Q: What does ML-r2SCAN+rVV10 with HSE06 band edges give for the Cu3Au(111)–TiO2(001) (brookite structure) interface?
A: The n-type SBH is 0.59 eV.

Task: estimate the ML-r2SCAN+rVV10 result for Pb2S2BrCl (P2_1, no. 4).
Answer: E_form -0.73 eV/atom

Task: estimate the ML-r2SCAN+rVV10 result for K2Ca2Mn4ZnSb3 (P-3m1, no. 164).
Answer: elastic shear modulus 19.5 GPa

Task: estimate the ML-HSE06 hybrid DFT result for Au on the Pt site in PtS (P4_2/mmc, no. 131) (remark: further charges may be stable).
Answer: transition level ε(0/-) measured from the VBM 0.59 eV

Task: estimate the ML-r2SCAN meta-GGA result for a (10-10)-oriented surface of KYZr3CSb4 (P6_3mc, no. 186).
Answer: work function φ 3.87 eV

Q: What does ML-r2SCAN meta-GGA give for Ba3La2Pr8Zn3Ga5Au6 (Imm2, no. 44)?
A: The E_form is -0.66 eV/atom.

Q: What does ML-r2SCAN+rVV10 give for Ba4Hf4Te3S9 (Cc, no. 9)?
A: The elastic shear modulus is 24.8 GPa.

Task: estimate the ML-r2SCAN meta-GGA result for CsC4O4N3H2 (P2_1/c, no. 14).
Answer: estimated bandgap energy 3.48 eV